ML-r2SCAN predicts that a Cu₂GaIr₅(111) slab (space group P4/mmm, no. 123) has a WF of 5.0 eV.
ML-r2SCAN+rVV10 predicts that C₃HfO₁₂Ti₂ (space group R3m, no. 160) has a hole effective mass m_p* of 3 m₀.